Estimated by a model fitted to DFT

[ML-predicted r²SCAN+rVV10] film of body-centered cubic W(110) on Pd₁₃Te₃(111): separation work = 4.3 J/m2
[ML-predicted r²SCAN+rVV10] film of ScAl₃(111) on hexagonal BN(0001) (remark: this method failed a lab check: work of separation): separation work = 0.34 J/m2